Estimates for ideal, clean interfaces

rhombohedral RbPrSe2(0001)/orthorhombic tin sesquisulfide (001) interface
functional: ML-estimated r2SCAN+rVV10
work of separation: 0.37 J/m²

tetragonal titanium hydride (101)/cubic HoHg(110) interface
functional: ML-estimated r2SCAN+rVV10
work of separation: 1.91 J/m²

tetragonal titanium trialuminide (101)/rhombohedral tellurium trioxide (11-20) interface
functional: ML-estimated r2SCAN+rVV10
remark: this method failed a lab check: work of separation
work of separation: 6.09 J/m²

cerium(001)/N-terminated ε-Fe2N-type ditantalum nitride (11−21) interface
functional: ML-estimated r2SCAN+rVV10
remark: this method has passed no lab check, and failed one on pairs that react
work of separation: 2.88 J/m²

rhombohedral NaInS2(10-14)/orthorhombic calcium stannate (010) interface
functional: ML-estimated r2SCAN+rVV10
work of separation: 1.48 J/m²

nickel(001)/scheelite-type lead tungstate (101) interface
functional: ML-estimated r2SCAN+rVV10
remark: this method failed a lab check: a work of adhesion's change between two substrates
work of separation: 1.02 J/m²

Fddd TiSi2(111) on P-6m2 TaN(10-11)
functional: ML-estimated r2SCAN+rVV10
work of separation: 3.38 J/m²

hexagonal Ti2InN(0001)/trigonal dititanium oxide (01-11) interface
functional: ML-estimated r2SCAN+rVV10
work of separation: 3.89 J/m²